{"compound": "Sc2C(0001) [P-3m1] on a RuS2(100) [Pa-3] substrate", "method": "ML-r²SCAN+rVV10", "remark": "this method failed a lab check", "work of separation [J/m²]": 3.4}